Approximate values: calculated results with some random noise added.

What does approximate r2SCAN give for the migration energy in the (1 1 1) plane of diffusion of interstitial As in CaF2 (calcium difluoride) (Fm-3m, fluorite-type, 1- charge state)? 0.34 eV.
For diffusion of interstitial Sb in SnO (tin(II) oxide) (P4/nmm, tetragonal, 1- charge state), approximate HSE06 gives the migration energy in the (0 0 1) plane as about 0.57 eV.
With exchange and correlation described by approximate HSE06, the E_mig for 3D diffusion for Cr migration by the interstitial mechanism in LaAlO3 (R-3c, rhombohedral, charge +2, unpaired electrons: 4) is about 1.80 eV.
In this work, the migration energy along [0 0 1] for diffusion of interstitial He in ZrSiO4 (zirconium(IV) silicate) (I4_1/amd, zircon-type, neutral charge state) at the approximate HSE06 level is about 0.05 eV.
Within the approximate HSE06 approximation, the E_mig for 3D diffusion for diffusion of interstitial H in ZnSe (zinc monoselenide) (F-43m, zinc-blende, 1- charge state) takes the value about 0.73 eV.
